Values estimated by a neural network (not calculations)

[ML-r²SCAN+U shifted to the HSE06 gap] Sr3Mn3CrMoF19 (P21/c): theoretical maximum power conversion efficiency of a 0.5 μm thick solar cell from direct absorption = 3 %
[ML-r²SCAN+rVV10 shifted to the HSE06 gap] K2TiI2Cl4 (P-1): theoretical maximum power conversion efficiency of a 0.5 μm thick solar cell from direct absorption = 15 %
[ML-r²SCAN+rVV10 shifted to the HSE06 gap] sodium strontium aluminum sulfide NaSr2AlS4 (R-3m): theoretical maximum power conversion efficiency of a 0.5 μm thick solar cell from direct absorption = 0 %
[ML-r²SCAN+rVV10 shifted to the HSE06 gap] C16H13BrO2 (Cc): theoretical maximum power conversion efficiency of a 0.5 μm thick solar cell from direct absorption = 1 %
[ML-r²SCAN+rVV10 shifted to the HSE06 gap] Sr3NbAs3O (Pnma): theoretical maximum power conversion efficiency of a 0.5 μm thick solar cell from direct absorption = 22 %
[ML-r²SCAN+rVV10 shifted to the HSE06 gap] lead indium chloride Pb3In2Cl8 (C2/m): theoretical maximum power conversion efficiency of a 0.5 μm thick solar cell from direct absorption = 1 %
[ML-r²SCAN shifted to the HSE06 gap] SrGe3O8 (P42/m): theoretical maximum power conversion efficiency of a 0.5 μm thick solar cell from direct absorption = 0 %
[ML-r²SCAN shifted to the HSE06 gap+SOC] SrLaGaSe2O2 (P21): theoretical maximum power conversion efficiency of a 0.5 μm thick solar cell from direct absorption = 1 %